ML-r2SCAN+U gives Ca6F7O5 in Pmmm an average electron effective mass of 4.7 m_e.
ML-r²SCAN predicts that Cu3IrMg4 in Pmmm has an estimated bandgap of 0.00 eV.
ML-DD-r2SCANH with spin-orbit coupling gives AuCu3S14Se2Tl4 in R3m an estimated bandgap of 1.47 eV.
ML-r2SCAN+rVV10 with HSE06 band edges predicts that W2C(010) (Pbcn)/CuNbO3(021) (C2/m) (remark: this method failed a lab check) has a Φ_Bn of 0.62 eV.
ML-HSE predicts that MoSe2O6 in R3 has an electronic part of the relative permittivity (ε_el) of 4.41.
ML-r2SCAN+rVV10 predicts that amorphous W0.79Nb0.15Ga0.06O2.835 (remark: a learned potential made the glass) has a dens. of 5.04 g/cc.
ML-HSE predicts that O vacancy in Ba2WO5 in Pnma (remark: further charges may be stable) has an acceptor ionization energy (0/−) of 4.13 eV.
ML-r²SCAN predicts that crystalline Be3TiC4 in contact with ZrO2, with 4.5 O/nm² at the interface (remark: a learned potential made the glass; this method failed a lab check) has an effective work function of 3.73 eV.
ML-r²SCAN gives Ba2Cu5Ga8Pd2Y3 in R-3m a heat of formation of -0.51 eV atom⁻¹.
ML-r²SCAN predicts that the (10-1) surface of Ba2BiAg5S6 in C2/m (from the bulk band edges) has an ionization energy of 4.71 eV.
ML-r2SCAN+rVV10 gives Fm-3m Au(111) on F-43m GaP(110) (remark: this method failed a lab check) an ideal work of separation (W_sep) of 1.33 J/m2.
ML-HSE06+SOC gives In0.25Ga0.75N/In0.125Al0.4375Ga0.4375N on AlN(0001) (remark: this method failed a lab check) a conduction band discontinuity ΔE_c (positive if higher in In0.125Al0.4375Ga0.4375N) of 0.78 eV.